Throughout this document, values are a machine-learned model's estimates of what the named functional would produce, not calculations or measurements. Some random noise has been added.

The value we adopt for the ML-r2SCAN relaxed work of separation (cost per unit area of detaching the film, with the impurity on the more favourable face) of the Ir(111)/RuO2(101) (rutile type) stack with 8.2e14 Cr atoms per square centimetre between the layers (remark: not checked against measurements) is 3.1 J/m^2.
For reference, the ML-r2SCAN bulk-to-interface transfer energy (dopant energy at the best interface site minus that in the semiconductor) for the Zr2Si (relaxed from COD 2310931)/SiGe(110) heterointerface hosting Na at an interstitial site (remark: an idealized interface) is -0.9 eV.
Checked the ML-r2SCAN relaxed separation work (lower of the values for leaving the impurity on the film or on the substrate) for Co(0001) on VB(111) (CrB type) with 4.3 atoms of H per square nanometre trapped beneath the film (remark: not checked against measurements) and got 4.7 J/m^2.
At the ML-r2SCAN level, the segregation energy per dopant atom for an interface between WSi2 (MoSi2 type) and Ge(100) containing a single H interstitial (remark: an idealized interface) is -1.1 eV.
The predicted binding energy for neutral defects (positive = bound) for the N$_{\mathrm{As}}$-Cl$_{\mathrm{As}}$ associate in GaAs (gallium arsenide), using ML-HSE06, is 0.81 eV.
